Neural-network predictions for possibly hypothetical materials (not simulated directly)

| formula | functional | remark | result |
|---|---|---|---|
| interface of AgTaO₃ with KₓNa₁₋ₓSbO₃ (x = 0.5) grown on KTaO₃(001) | an ML model of a dielectric-dependent hybrid+SOC | this method failed a lab check | valence band step from K₀.₅Na₀.₅SbO₃ to AgTaO₃ 0.89 eV |
| SrTiO3/BaTi0.5Ge0.5O3 on K0.5Na0.5Ta0.5Nb0.5O3(001) | an ML model of a dielectric-dependent hybrid+SOC | this method failed a lab check | valence band step from BaTi₀.₅Ge₀.₅O₃ to SrTiO₃ 0.13 eV |
| interface of PbZrₓTi₁₋ₓO₃ (x = 0.75) with SrZrₓTi₁₋ₓO₃ (x = 0.75) grown on PbSnO₃(001) | an ML model of a dielectric-dependent hybrid+SOC | this method failed a lab check | valence band step from SrZr₀.₇₅Ti₀.₂₅O₃ to PbZr₀.₇₅Ti₀.₂₅O₃ 1.13 eV |
| interface of LaAlₓGa₁₋ₓO₃ (x = 0.25) with BiAlO₃ grown on LaGaO₃(001) | an ML model of a dielectric-dependent hybrid+SOC | this method failed a lab check | valence band step from BiAlO₃ to LaAl₀.₂₅Ga₀.₇₅O₃ -0.70 eV |
| interface of β-(AlₓGa₁₋ₓ)₂O₃ (x = 0.75) with β-(AlₓGa₁₋ₓ)₂O₃ (x = 0.375) grown on β-Al₀.₂₅Ga₁.₇₅O₃(010) | an ML model of a dielectric-dependent hybrid+SOC | this method failed a lab check | valence band step from β-Al₀.₇₅Ga₁.₂₅O₃ to β-Al₁.₅Ga₀.₅O₃ -0.15 eV |
| interface of KNbO₃ with KₓAg₁₋ₓNbO₃ (x = 0.5) grown on LaGaO₃(001) | an ML model of a dielectric-dependent hybrid+SOC | this method failed a lab check | valence band step from K₀.₅Ag₀.₅NbO₃ to KNbO₃ -0.55 eV |
| interface of β-AlInₓGa₁₋ₓO₃ (x = 0.25) with β-Al₁.₅La₀.₂₅Ga₀.₂₅O₃ grown on β-Al₁.₂₅In₀.₅Ga₀.₂₅O₃(−201) | an ML model of a dielectric-dependent hybrid+SOC | this method failed a lab check | valence band step from β-Al₁.₅La₀.₂₅Ga₀.₂₅O₃ to β-AlIn₀.₂₅Ga₀.₇₅O₃ 0.24 eV |
| interface of β-AlInₓGa₁₋ₓO₃ (x = 0.5) with β-(AlₓGa₁₋ₓ)₂O₃ (x = 0.25) grown on β-Ga₂O₃(−201) | an ML model of a dielectric-dependent hybrid+SOC | this method failed a lab check | valence band step from β-Al₀.₅Ga₁.₅O₃ to β-AlIn₀.₅Ga₀.₅O₃ 0.26 eV |
| interface of KₓNa₁₋ₓTaO₃ (x = 0.5) with KTaₓNb₁₋ₓO₃ (x = 0.75) grown on SrTiO₃(001) | an ML model of a dielectric-dependent hybrid+SOC | this method failed a lab check | valence band step from KTa₀.₇₅Nb₀.₂₅O₃ to K₀.₅Na₀.₅TaO₃ -0.05 eV |
| interface of BaₓCa₁₋ₓZrO₃ (x = 0.5) with PbZrₓSn₁₋ₓO₃ (x = 0.75) grown on BaSn₀.₅Ti₀.₅O₃(001) | an ML model of a dielectric-dependent hybrid+SOC | this method failed a lab check | valence band step from PbZr₀.₇₅Sn₀.₂₅O₃ to Ba₀.₅Ca₀.₅ZrO₃ -1.12 eV |
| interface of LaScO₃ with Y₀.₅Bi₀.₅Ga₀.₇₅Lu₀.₂₅O₃ grown on PbSnO₃(001) | an ML model of a dielectric-dependent hybrid+SOC | this method failed a lab check | valence band step from Y₀.₅Bi₀.₅Ga₀.₇₅Lu₀.₂₅O₃ to LaScO₃ -0.87 eV |
| interface of La₀.₅Y₀.₅Al₀.₂₅Sc₀.₇₅O₃ with KNbO₃ grown on Sr₀.₅Pb₀.₅HfO₃(001) | an ML model of a dielectric-dependent hybrid+SOC | this method failed a lab check | valence band step from KNbO₃ to La₀.₅Y₀.₅Al₀.₂₅Sc₀.₇₅O₃ -0.32 eV |
| Sr0.5Pb0.5SnO3/K0.5Na0.5TaO3 on SrTiO3(001) | an ML model of a dielectric-dependent hybrid+SOC | this method failed a lab check | valence band step from K₀.₅Na₀.₅TaO₃ to Sr₀.₅Pb₀.₅SnO₃ 0.89 eV |
| interface of La₀.₅Y₀.₅Al₀.₂₅Sc₀.₇₅O₃ with LaScₓY₁₋ₓO₃ (x = 0.75) grown on HoYO₃(001) | an ML model of a dielectric-dependent hybrid+SOC | this method failed a lab check | valence band step from LaSc₀.₇₅Y₀.₂₅O₃ to La₀.₅Y₀.₅Al₀.₂₅Sc₀.₇₅O₃ -0.02 eV |
| interface of β-AlGaO₃ with β-(AlₓIn₁₋ₓ)₂O₃ (x = 0.75) grown on β-Ga₂O₃(−201) | an ML model of a dielectric-dependent hybrid+SOC | this method failed a lab check | valence band step from β-Al₁.₅In₀.₅O₃ to β-AlGaO₃ -0.14 eV |
| interface of NaTaO₃ with PbTiₓGe₁₋ₓO₃ (x = 0.25) grown on GdScO₃(001) | an ML model of a dielectric-dependent hybrid+SOC | this method failed a lab check | valence band step from PbTi₀.₂₅Ge₀.₇₅O₃ to NaTaO₃ -1.08 eV |